Estimates, from a fitted model

Columns: ML-estimated fundamental gap [electron volts]; ML-estimated electronic dielectric constant; ML-estimated melting temperature [K]; ML-estimated heat of formation [eV/at.]
Rb0.3K2.7P [P6_3/mmc, hexagonal] 1.05 5.6 943 -0.40
Ta1.25Nb0.75S5 0.81 12 1385 -1.00
LiFeBr4O12 2.78 3.8 582 -0.41
CuRbS4 [P2_12_12_1, orthorhombic] 1.69 5.1 699 -0.52
Gd2K2CO2 [P-3m1, trigonal] 1.45 5.2 1568 -1.87
WCoBa2S6 0.88 7.4 1491 -1.38
SbO2F 3.57 3.2 1185 -1.76
TbKO2 5.42 3.4 2181 -3.04
Ag3SiTe3 1.25 10 832 -0.15
Pb0.91Ba0.09Te 0.41 28 1205 -0.47
KBi9Mg4Se18 0.70 13 1084 -0.62
CoBr2O10 2.82 3.4 350 -0.10
Ca3GeBr2O4 5.03 3.2 1660 -2.77
Pt3Cu2C8N8 2.90 3.9 682 0.27
GdNaSe2 3.02 5.7 1669 -1.90
AgGdTe2 1.10 10 1358 -1.04
RbB3S5 3.38 4.1 821 -0.74
Na2.8Y0.7Nb0.3Cl6 2.99 2.7 813 -2.15
AuInSe0.8S1.2 1.75 7.2 1055 -0.39
SnSe0.98S0.02 0.88 17 1044 -0.45
Sc0.6Sb1.4Se3 0.83 13 1057 -0.73
GaSe0.6Te0.4 1.77 7.9 1128 -0.72
HoNa3Cs6I6Br6 4.72 2.9 833 -1.86
BaNaGaF6 8.51 2.1 1140 -3.43
Sr2LaNbO6 [P21/c] 3.95 4.3 2470 -3.35
Bi2Se1.3S1.7 0.62 17 996 -0.31
BaCu1.9Ag0.1GeSe4 1.88 7.3 1124 -0.84
Cd0.65Hg0.35Se 0.85 7.8 1274 -0.54
AlMg2RbTe4 2.66 5.2 1145 -1.00
ZnSiAsP3 1.05 12 1105 -0.25
NaCoBr4O12 3.11 3.4 567 -0.33
W0.95Mo0.05S2 2.08 11 1656 -0.90